Machine-learning estimates, not calculations

With ML-predicted r²SCAN+rVV10, we obtain for CsCuO(110)/BaNiF6(11-20) an ideal work of separation (W_sep) of 0.92 J/m².
With ML-predicted r²SCAN+rVV10, we obtain for Cr3C2(100)/Cu2CdSiTe4(103) (remark: this method failed a lab check: work of separation) an ideal work of separation (W_sep) of 2.2 J/m².